Estimates from a network trained on simulations for materials that may not exist (not calculations):

Task: estimate the ML-r2SCAN+rVV10 result for amorphous Nb79Ti21 oxynitride with 46% N (remark: a learned potential made the glass).
Answer: material density 4.92 g/cm3

Q: What does ML-r2SCAN+rVV10 give for amorphous As30Ge42Se28 (remark: a learned potential made the glass)?
A: The energy of formation is -0.01 eV per atom.

Task: estimate the ML-RPBE result for ZnGa$_{6}$Sn(211) (P4/mmm).
Answer: ΔE_CH$_{3}$* (RPBE) 1.14 eV

Task: estimate the ML-DFT-r2SCAN result for Y2In on Si(001), with segregated As.
Answer: specific interfacial energy -0.77 J m-2

Q: What does ML-r2SCAN+U give for TiNbO4 (I41md)?
A: The formation enthalpy is -3.09 eV per atom.

Q: What does ML-DFT-r2SCAN give for Zr$_{2}$TaSi$_{2}$(301) (P4/mbm)?
A: The E$_{surf}$ is 2.45 J m-2.

Task: estimate the ML-DFT-HSE06 result for a zirconium atom occupying a beryllium lattice site in beryllium sulfide (F$\bar{4}$3m) (remark: further charges may be stable).
Answer: ε(0/-1) − E$_{v}$ 3.95 eV

Q: What does ML-DFT-r2SCAN give for amorphous 53ZnO–47WO$_{3}$ (mol%) (remark: a learned potential made the glass)?
A: The low-frequency dielectric constant is 11.3.

Q: What does ML-DFT-r2SCAN give for K$_{3}$LiBe$_{2}$F$_{8}$ (P$\bar{3}$m1)?
A: The m$_{h}$ is 13.2 m_0.

Task: estimate the ML-r2SCAN, quasi-harmonic to first order result for Rh$_{6}$SiC$_{3}$ (P2$_{1}$/m).
Answer: average linear CTE at 300 K (r2SCAN) 7.7 ppm/°C

Task: estimate the ML-r2SCAN+rVV10 result for the Ti (0001)/Co-terminated CoSi (111) (FeSi type) interface (remark: this method failed a lab check).
Answer: interfacial work of separation 4.77 J m-2

Task: estimate the ML-DFT-r2SCAN result for Cs$_{4}$Rb$_{2}$Li$_{9}$Os$_{3}$O$_{18}$ (Cc).
Answer: m$_{h}$ 25.8 m_0

Task: estimate the ML-DFT-r2SCAN result for CuIn$_{3}$As$_{2}$Se$_{2}$ (P$\bar{4}$m2) (remark: without LO-TO splitting).
Answer: top zone-centre optical mode 227 cm⁻¹

Task: estimate the ML-r2SCAN+rVV10 result for the Os (0001)/Ta$_{3}$N$_{5}$ (110) (pseudobrookite type) interface (remark: this method failed a lab check).
Answer: interfacial work of separation 2.20 J m-2

Task: estimate the ML-DFT-r2SCAN result for Ba6La2Al12O27 (R3).
Answer: conduction-band effective mass 0.49 m_0

Task: estimate the ML-DFT-r2SCAN result for ScHf$_{8}$NiAs$_{12}$(001) (Imm2).
Answer: E$_{surf}$ 0.80 J m-2

Q: What does ML-r2SCAN+rVV10 give for CuC10N2H6S4Cl2 (P-1)?
A: The conduction-band effective mass is 15.6 m_0.

Task: estimate the ML-r2SCAN with HSE06 band edges result for the Rh$_{2}$Si/ZnO (0001) interface (remark: this method failed a lab check).
Answer: n-type SBH -0.45 eV

Task: estimate the ML-DFT-r2SCAN result for Ru$_{3}$Ca$_{2}$Al$_{18}$ (Fd$\bar{3}$m).
Answer: direction-averaged coefficient of linear thermal expansion (CLTE) at 300 K 11.1 ppm/°C

Task: estimate the ML-r2SCAN+rVV10 result for YB$_{2}$ (11$\bar{2}$0) on NiS (11$\bar{2}$0) (remark: this method failed a lab check).
Answer: interfacial work of separation 2.77 J m-2

Q: What does an ML model of the study of adsorption in HSE06 (starting from r2SCAN+rVV10's structures) give for Cu$_{2}$ReCl$_{6}$(10$\bar{1}$0) (P$\bar{3}$)?
A: The ΔE$_{ads}$(CO) at the HSE06 level is -0.53 eV.

Task: estimate the ML-DFT-r2SCAN result for Cs2LuPuO6 (Imm2).
Answer: conduction-band effective mass 11.9 m_0

Q: What does an ML model of a dielectric-dependent hybrid + SOC give for β-Ga2O3/β-Al0.25Ga1.75O3 on β-Al0.25In0.5Ga1.25O3(010) (remark: this method failed a lab check)?
A: The valence band offset (β-Ga$_{2}$O$_{3}$ relative to β-Al$_{0.25}$Ga$_{1.75}$O$_{3}$) is -0.02 eV.

Q: What does ML-r2SCAN+rVV10 give for the Hf (0001)/B-terminated Ta$_{2}$B (001) (CuAl2 type) interface (remark: this method failed a lab check)?
A: The interfacial work of separation is 4.83 J m-2.

Q: What does ML-DFT-r2SCAN give for Cd$_{8}$Zn$_{3}$RuTe$_{12}$ (P1)?
A: The estimated band-gap energy is 0.37 eV.

Task: estimate the ML-DFT-r2SCAN result for Li$_{10}$Al$_{5}$Pd$_{2}$Pt$_{3}$ (Fmm2).
Answer: intrinsic resistivity at 300 K 11.4 μΩ·cm

Task: estimate the ML-DFT-r2SCAN result for copper(II) tantalate (Imm2).
Answer: direction-averaged coefficient of linear thermal expansion (CLTE) at 300 K 4.7 ppm/°C

Task: estimate the ML-r2SCAN, quasi-harmonic to first order result for ScIrIn2 (Cmcm).
Answer: average linear CTE at 300 K (r2SCAN) 12.1 ppm/°C

Q: What does ML-r2SCAN+rVV10 give for Si$_{10}$H$_{8}$Bi$_{2}$O$_{5}$ (Ima2)?
A: The conduction-band effective mass is 0.92 m_0.

Q: What does ML-DFT-r2SCAN give for CaCdI$_{4}$ (C2/m)?
A: The B$_{0}$ is 11.0 GPa.

Q: What does ML-r2SCAN with HSE06 band edges give for PtIn2 on AlGaAs2(001) (remark: this method failed a lab check)?
A: The n-type SBH is 1.06 eV.

Q: What does ML-r2SCAN+rVV10 give for the GeAs$_{2}$ homobilayer (remark: this method failed a lab check)?
A: The work of adhesion is 0.319 J m-2.